Machine-learning estimates, not calculations

Q: What does ML-estimated HSE06 give for F on O's site next to Li on La's site in hexagonal La2O3?
A: The neutral-state association energy is 4.07 eV.

Task: estimate the estimated HSE06 result for a pair made of an interstitial vanadium atom and a Sn substitutional in cubic diamond (carbon).
Answer: association energy for Sn(C)⁰ + vanadium(i)⁺ ⇌ (Sn(C)–vanadium(i))⁺ (positive means attraction) 1.06 eV